Approximate values from a learned model for possibly hypothetical materials (not simulated directly)

crystal  symmetry  case  theory  result
NaDyP4O12  C2/c  at 300 K  ML-DFT-r2SCAN  lattice thermal diffusivity 0.89 mm²/s
BiGeSe4  P21/c  -  ML-r²SCAN+rVV10 and r²SCAN  strongest infrared line's intensity 265 km/mol
Sc2PtCu  Fm-3m  -  ML-DFT-r2SCAN  mean interband ε2 from 800 to 2500 nm 23.7
Mg6ZnSe6S  I4/mcm  -  ML-DFT-HSE06  birefringence 0.004
Li2MgGe  P-43m  temp. 300 K  ML-DFT-r2SCAN  heat capacity weighted anharmonic linewidth percent of frequency 4.31
RbLiTeBr6  P312  -  ML-r²SCAN+rVV10  hole mass (along c) 9.8 m_e
AgCuIn2S4  I-4  -  ML-DFT-r2SCAN  estimated gap slope with log volume -2.33 eV
GaNi3F10  P3m1  -  ML-r²SCAN+U+rVV10  states at the Fermi level 0.200 per eV per atom